Machine-learning estimates, not calculations

Compound & Space group & System & Functional & Remark & Result \\
\hline
4H-carborundum & - & Fe interstitial neighboring a W atom occupying a C lattice site & ML-estimated hybrid DFT (HSE06) & shallow levels aren't counted & trap level Et − Ev (+1/+2) 1.76 eV \\
ferroelectric orthorhombic hafnium(IV) oxide & - & Cu interstitial neighboring a W atom occupying a Hf lattice site & ML-hybrid DFT (HSE06) & shallow levels aren't counted & trap level Et − Ev (−4/−3) 5.39 eV \\
theta-aluminum(III) oxide & C2/m & Se atom occupying an O lattice site neighboring a Mg atom occupying an Al lattice site & ML-estimated hybrid DFT (HSE06) & shallow levels aren't counted & trap level Et − Ev (+1/+2) 0.95 eV \\
α-quartz silicon(IV) oxide & - & vanadium interstitial neighboring a F atom occupying an O lattice site & ML-predicted hybrid DFT (HSE06) & shallow levels aren't counted & trap level Et − Ev (−1/0) 6.94 eV \\
gallium mononitride & - & H interstitial neighboring a Cu interstitial & surrogate hybrid DFT (HSE06) & shallow levels aren't counted & trap level Et − Ev (0/+2) 2.14 eV \\
HfZrO4 & Pc & Mg on Zr's site next to Mn on Hf's site, an ordered alloy & ML-predicted hybrid DFT (HSE06) & shallow levels aren't counted & trap level Et − Ev (−3/−2) 2.27 eV \\